Surrogate-model predictions

Within surrogate r2SCAN, mobile interstitial Sn [+4] in SiC (P63mc) (4H) is found to have a long-range migration barrier of 3.5 eV.